Learned estimates of DFT results for known or invented materials (not calculations):

[ML-r2SCAN+rVV10 with HSE06 band edges] R-3c NdAlO₃(11-20)/Fd-3m Ge(110), lattice match 2 (remark: 4f levels left out): valence band offset ΔE_v (positive if lower in the substrate) = -4.32 eV